Estimates from a network trained on simulations for possibly hypothetical materials.

When KYP2S6 in P-1, no. 2 is calculated with ML-r2SCAN, the elastic constant (C33) is 46 GPa.

We ran ML-r2SCAN+rVV10 on C13H11NS2 in P-1 and found that its elastic constant (C33) is 20 GPa.

We ran ML-r2SCAN on AlNi3Rh4 in I4/mmm and found that its elastic constant (C33) is 296 GPa.

When Hf2InAs3 in P-4m2, no. 115 is calculated with ML-r2SCAN, the elastic constant (C33) is 195 GPa.

We ran ML-r2SCAN+rVV10 on MgAu2S2 in I41/amd, no. 141 and found that its elastic constant (C33) is 78 GPa.

When ScCu2In in P4/mmm is calculated with ML-r2SCAN, the elastic constant (C33) is 143 GPa.

We ran ML-r2SCAN on HfCa3N4 in I4/mmm, no. 139 and found that its elastic constant (C33) is 233 GPa.

We ran ML-r2SCAN on K2Si(N3)4 in Pca21, no. 29 and found that its elastic constant (C33) is 35 GPa.